{"formula": "calcium titanium trioxide (CaTiO3)", "sg": "P-3m1", "xc": "ML-r²SCAN", "distance to the next valence band [eV]": 0.04}
{"formula": "Cr2Ga3H6KO14", "sg": "I41/acd", "xc": "ML-r²SCAN", "hole Frohlich coupling": 6}
{"formula": "Ge3Sb4", "sg": "P-43m", "xc": "ML-r²SCAN", "mean longitudinal polar phonon [meV]": 21}
{"formula": "CGe2O6", "sg": "I41/a", "xc": "ML-r2SCAN+rVV10", "cohesive energy [eV/atom]": 5.3}
{"formula": "S2SrZn", "sg": "C2/c", "xc": "ML-HSE", "reflectance below the gap": 0.14}
{"formula": "AgGeTe7Y3", "sg": "P63", "xc": "ML-r2SCAN+rVV10", "highest phonon frequency [cm-1]": 237}
{"formula": "FeO24P3Ta3V3", "sg": "P31", "xc": "ML-r2SCAN+U", "distance to the next conduction band of its spin [eV]": 0.0}
{"formula": "LiRh3", "sg": "Pm-3m", "xc": "ML-r²SCAN", "Young's modulus [GPa]": 234}